A fitted model's guesses for known or invented materials:

1. ordered SrRu2In0.5Ga1.5 (space group P-4m2): ML-r2SCAN interband ε2 (1 eV) 39
2. Zn6MnAl5 (space group P-6): ML-r2SCAN interband ε2 (1 eV) 64
3. Ti2CuSc5 (space group I4/mmm): ML-r2SCAN interband ε2 (1 eV) 37
4. Zr3Ni2SnAl3 (space group P-62m): ML-r2SCAN interband ε2 (1 eV) 33
5. CdBi2 (space group P321): ML-r2SCAN+rVV10 interband ε2 (1 eV) 56
6. Ce2PdZn4Si3 (space group P-4m2): ML-r2SCAN interband ε2 (1 eV) 30
7. Cu2Pd3Zn2 (space group C2/m): ML-r2SCAN interband ε2 (1 eV) 21
8. CoAu5Cu3 (space group P6_3/mcm): ML-r2SCAN interband ε2 (1 eV) 46
9. Zr6CoAl (space group I4/mmm): ML-r2SCAN interband ε2 (1 eV) 49
10. CaPd2ZnGa2 (space group P-3m1): ML-r2SCAN interband ε2 (1 eV) 21
11. La2Ir2Zn (space group C2/c): ML-r2SCAN interband ε2 (1 eV) 31
12. Sc3Pt4Ga (space group R-3m): ML-r2SCAN interband ε2 (1 eV) 34
13. Ti5ScRu4 (space group P4/mmm): ML-r2SCAN interband ε2 (1 eV) 30
14. Ac2Mn2ZnCd4Ni8 (space group P-42m): ML-r2SCAN interband ε2 (1 eV) 37
15. Zr2Zn16In (space group R3m): ML-r2SCAN interband ε2 (1 eV) 34
16. In6CoNi (space group Amm2): ML-r2SCAN interband ε2 (1 eV) 45
17. ZnNa (space group R-3m): ML-r2SCAN interband ε2 (1 eV) 18
18. Sr3Mg8AlAg6 (space group P-6m2): ML-r2SCAN interband ε2 (1 eV) 38
19. Sr5Ca4Cu8Sn4Pt2 (space group P4_2/mmc): ML-r2SCAN interband ε2 (1 eV) 22
20. In5MnIr6 (space group Cmmm): ML-r2SCAN interband ε2 (1 eV) 27
21. Pd3H2 (space group R-3c): ML-r2SCAN interband ε2 (1 eV) 28
22. ordered Zr5Si1.5Ge3.5Pt (space group F-43m): ML-r2SCAN interband ε2 (1 eV) 30
23. Zr5Hg3Sb (space group P6_3/mcm): ML-r2SCAN interband ε2 (1 eV) 33
24. Pd2RhIrAl4 (space group Amm2): ML-r2SCAN interband ε2 (1 eV) 25
25. ScZnAl2 (space group Cmcm): ML-r2SCAN interband ε2 (1 eV) 38
26. TiMo (space group P3): ML-r2SCAN interband ε2 (1 eV) 57
27. Pd5AlP (space group P4/mmm): ML-r2SCAN interband ε2 (1 eV) 44
28. YW2Ga2 (space group I4/mmm): ML-r2SCAN interband ε2 (1 eV) 19
29. YPt4Al6 (space group P-6m2): ML-r2SCAN interband ε2 (1 eV) 41
30. ZrCu4Si3 (space group P4/mmm): ML-r2SCAN interband ε2 (1 eV) 30
31. Hf6AlB2C (space group P2/m): ML-r2SCAN interband ε2 (1 eV) 24
32. NbNiAuZn (space group P4mm): ML-r2SCAN interband ε2 (1 eV) 37